In place of calculations or measurements, all entries below give a machine-learned model's estimate of what the named method would yield. Some random noise has been added.

Based on ML-estimated HSE06, the neutral-interstitial binding energy for germanium containing the Mo interstitial attached to the vacancy-centred Sb4V cluster is estimated at 1.8 eV.
Estimated relaxed separation work (lower of the values for leaving the impurity on the film or on the substrate) for a layer of Au(111) on a substrate of LaGaO3(010) (orthorhombic perovskite structure) with S at an areal density of 11.6 nm^-2 sandwiched between them (remark: not checked against measurements) (ML-estimated r2SCAN): about 0.1 J/m².
For a system consisting of the Sc(0001)/B-ended ZrB2(0001) (aluminium diboride structure) junction incorporating B at a coverage of 0.86 ML (remark: this method has passed no lab check, and failed one on pairs that react), the ML-estimated r2SCAN+rVV10 interfacial work of separation is 4.8 J/m2.
ML-estimated HSE06 predicts the binding energy (energy released when two neutral defects form a neutral pair) for the Au-on-B substitution next to Cl occupying one N site in cubic BN to be 3.41 eV.
ML-estimated HSE06 | the complex formed when interstitial Ta joins the vacancy-centred Al4V cluster in Si (Fd-3m) | interstitial trapping energy (energy before capture minus energy after, neutral charge states throughout) | 1.73 eV
The neutral complex binding energy for the B-on-Ge substitution and H on the O sublattice in adjacent positions in the rutile GeO2 lattice, according to ML-estimated HSE06, is about 2.0 eV.
In the case of the Pt (fcc)/Si(110) interface with an extra Pd atom between lattice sites (remark: an idealized interface), the segregation energy per dopant atom from ML-estimated r2SCAN is about -1.6 eV.
In the case of an extra Cu atom between lattice sites in the first coordination shell of S occupying one O site in rutile TiO2, the binding energy (drop in energy from two distant neutral defects to one neutral pair) from ML-estimated HSE06 is about 0.53 eV.
When a single Na interstitial next to B at an interstitial site in MgO is treated with ML-estimated HSE06, the pair binding energy (energy of the isolated neutral defects minus that of the neutral pair) is about 2.39 eV.
The ML-estimated HSE06 functional places the pairwise binding energy for the nearest-neighbour configuration of Se occupying one O site and the Sc-on-Al substitution in Al2O3 (R-3c) (remark: all defects neutral) at 0.4 eV.
Our ML-estimated HSE06 estimate of the neutral binding energy (referenced to the two isolated neutral defects, positive if pairing is favoured) for a single C adatom directly beside Y occupying one Te site in monolayer MoTe2 is 1.8 eV.
With ML-estimated r2SCAN, the segregation energy per dopant atom for the YC2/Si(110) interface with Al on a host lattice site (remark: an idealized interface) is -1.3 eV.
At the ML-estimated HSE06 level, the binding energy (neutral pair relative to its separate neutral parts, positive if bound) for the first-neighbour pair formed by the In vacancy and the Cr-on-In substitution in InGaAs2 (P-4m2) is 0.5 eV.
Applied to an extra Au atom between lattice sites next to interstitial Pd in Si (remark: all defects neutral), ML-estimated HSE06 gives the pairwise binding energy as about 1.5 eV.
Checked the ML-estimated HSE06 binding energy for the nearest-neighbour configuration of Ag substituting for Cu and the H interstitial in cuprite Cu2O (remark: all defects neutral) and got 0.8 eV.
Within the ML-estimated r2SCAN approximation, the dopant segregation energy (positive if the dopant prefers the semiconductor interior to every interface site) for an interstitial Cr atom at an interface site in the PdSn3/Si(110) stack (remark: an idealized interface) takes the value -1.04 eV.
